Surrogate-model predictions

gallium phosphide (GaP), interstitial Na complexed with Ga-site Ge
functional: ML-predicted HSE
remark: shallow levels aren't counted
transition level above valence band (+2/0): 2.04 eV

α-CaF2, F monovacancy complexed with Ca-site Sc
functional: ML-predicted HSE
binding energy (positive if they attract) (Sc_Ca(-1) + v_F(-1) → Sc_Ca–v_F(-2)): -0.15 eV

sinoite (Si2N2O), N-site Te complexed with Si-site B
functional: estimated HSE
remark: shallow levels aren't counted
transition level below conduction band (+2/+1): 6.09 eV

m-ZrO2, Zr-site In complexed with Zr-site Ca
functional: surrogate HSE
binding energy (positive if they attract) (between neutral defects): 0.82 eV

zincblende ZnS in F-43m, #216, interstitial O complexed with interstitial H
functional: ML-estimated HSE
binding energy (positive if they attract) (H_i(+1) + O_i(0) → H_i–O_i(+1)): 0.61 eV

polar orthorhombic HfO2 in Pca21, #29, Hf-site Zr complexed with Hf-site B
functional: ML-predicted HSE
binding energy (positive if they attract) (B_Hf(-3) + Zr_Hf(0) → B_Hf–Zr_Hf(-3)): 0.19 eV

ordered zincblende Si0.5Ge0.5, migration of the Co interstitial, q = 0
functional: estimated r²SCAN
migration barrier: 0.39 eV

bixbyite In2O3 in Ia-3, F on O's site next to interstitial O
functional: estimated HSE
remark: shallow levels aren't counted
transition level above valence band (+2/+1): 0.48 eV

β-Si3N4, interstitial Cr complexed with Si-site P
functional: ML-HSE
binding energy (positive if they attract) (Fermi level at the conduction band's bottom): 1.45 eV

rutile SnO2, Be–vacancy pair moving on the Sn sublattice, q = -6
functional: ML-predicted HSE
migration barrier: 1.73 eV

HfSiO4 in I41/amd, C on O's site next to Y on Hf's site
functional: ML-predicted HSE
binding energy (positive if they attract) (Fermi level at the valence band's top): 1.79 eV

Si, interstitial O complexed with interstitial Ni
functional: ML-predicted HSE
binding energy (positive if they attract) (Ni_i(0) + O_i(0) → Ni_i–O_i(0)): 0.36 eV

3C-SiC, migration of the vanadium interstitial, q = 0
functional: ML-r²SCAN
migration barrier: 2.26 eV

CuAu-type In0.5Ga0.5As, interstitial Fe complexed with In-site C, alloy with ordered site occupancy
functional: estimated HSE
binding energy (positive if they attract) (Fermi level at the conduction band's bottom): 0.32 eV

2H-WS2, W-site Li complexed with W-site C
functional: ML-HSE
remark: shallow levels aren't counted
transition level above valence band (-1/-2): 0.77 eV

rutile TiO2 in P42/mnm, #136, interstitial C complexed with O-site Se
functional: ML-HSE
remark: shallow levels aren't counted
transition level above valence band (+8/+6): 0.47 eV